Estimated by a model fitted to DFT

ferroelectric orthorhombic hafnium dioxide, (W_Hf + Ni_i) complex by ML-predicted DFT-HSE06 (remark: shallow levels aren't counted) -> transition level ε(5-/6-) measured from the VBM 5.8 eV
elemental silicon-I, (V_Si + Co_i) complex by ML-estimated DFT-HSE06 (remark: shallow levels aren't counted) -> transition level ε(0/-) measured from the VBM 0.68 eV
w-aluminium nitride, (Cd_Al + Ge_Al) complex by ML-estimated DFT-HSE06 (remark: shallow levels aren't counted) -> transition level ε(0/2-) measured from the VBM 5.16 eV
4H-carborundum, (Zn_C + O_i) complex by ML-predicted DFT-HSE06 (remark: shallow levels aren't counted) -> transition level ε(-/2-) measured from the VBM 2.39 eV
wurtzite gallium mononitride, (F_N + Sn_Ga) complex by ML-predicted DFT-HSE06 (remark: shallow levels aren't counted) -> transition level ε(3+/+) measured from the VBM 1.44 eV
m-zirconium oxide, (Nb_Zr + W_Zr) complex by surrogate DFT-HSE06 (remark: shallow levels aren't counted) -> transition level ε(0/-) measured from the VBM 4.42 eV
h-boron nitride, (C_N + F_N) complex by estimated DFT-HSE06 (remark: shallow levels aren't counted) -> transition level ε(0/-) measured from the VBM 4.23 eV
α-quartz SiO2 (P3221), Be on Si's site next to interstitial O by surrogate DFT-HSE06 (remark: shallow levels aren't counted) -> transition level ε(0/-) measured from the VBM 2.65 eV
2H-WSe2 (P63/mmc), Ti on W's site next to interstitial O by ML-estimated DFT-HSE06 (remark: shallow levels aren't counted) -> transition level ε(-/2-) measured from the VBM 0.79 eV
bixbyite In2O3 (Ia-3), As on O's site next to a vacancy of O by ML-estimated DFT-HSE06 (remark: shallow levels aren't counted) -> transition level ε(7+/5+) measured from the VBM 0.61 eV
beta-trisilicon tetranitride, (Y_Si + V_Si) complex by ML-predicted DFT-HSE06 (remark: shallow levels aren't counted) -> transition level ε(-/2-) measured from the VBM 2.01 eV
zinc-blende Si0.5Ge0.5, complex of Sn replacing Ge and a vanadium interstitial defect, long-range-ordered alloy by ML-DFT-HSE06 (remark: shallow levels aren't counted) -> transition level ε(2+/+) measured from the VBM 0.25 eV
carbon (C) (Fd-3m), (N_C + Zn_C) complex by estimated DFT-HSE06 (remark: shallow levels aren't counted) -> transition level ε(0/-) measured from the VBM 1.77 eV
θ-aluminium oxide, (In_Al + Mg_Al) complex by surrogate DFT-HSE06 (remark: shallow levels aren't counted) -> transition level ε(+/0) measured from the VBM 0.18 eV
ordered Hf0.5Zr0.5O2 (Pc), (Ta_Hf + F_i) complex, long-range-ordered alloy by ML-DFT-HSE06 (remark: shallow levels aren't counted) -> transition level ε(0/-) measured from the VBM 4.74 eV
zirconium(IV) silicate (ZrSiO4) (I41/amd), (B_Zr + Re_Zr) complex by ML-DFT-HSE06 (remark: shallow levels aren't counted) -> transition level ε(3-/4-) measured from the VBM 6.35 eV
hafnium(IV) silicate (HfSiO4) (I41/amd), (Sn_Si + Zn_Hf) complex by surrogate DFT-HSE06 (remark: shallow levels aren't counted) -> transition level ε(2-/4-) measured from the VBM 6.36 eV
tetragonal strontium titanium oxide, (Mo_Sr + Ta_Sr) complex by ML-DFT-HSE06 (remark: shallow levels aren't counted) -> transition level ε(5+/4+) measured from the VBM 2.38 eV
wurtzite zinc monoxide (P63mc), (Mg_Zn + Cr_i) complex by estimated DFT-HSE06 (remark: shallow levels aren't counted) -> transition level ε(2+/+) measured from the VBM 1.47 eV
rutile SnO2 (P42/mnm), Al on Sn's site next to Fe on Sn's site by ML-predicted DFT-HSE06 (remark: shallow levels aren't counted) -> transition level ε(+/0) measured from the VBM 0.74 eV
diamond-cubic germanium (Fd-3m), (Ba_Ge + Ta_Ge) complex by ML-DFT-HSE06 (remark: shallow levels aren't counted) -> transition level ε(+/0) measured from the VBM 0.38 eV
β-Ga2O3 (C2/m), Si on Ga's site next to Ta on Ga's site by estimated DFT-HSE06 (remark: shallow levels aren't counted) -> transition level ε(2+/+) measured from the VBM 3.55 eV
cubic yttrium(III) oxide, (As_O + C_Y) complex by surrogate DFT-HSE06 (remark: shallow levels aren't counted) -> transition level ε(4+/2+) measured from the VBM 1.93 eV
zinc-blende indium monophosphide (F-43m), (Ga_P + V_In) complex by surrogate DFT-HSE06 (remark: shallow levels aren't counted) -> transition level ε(3+/2+) measured from the VBM 0.07 eV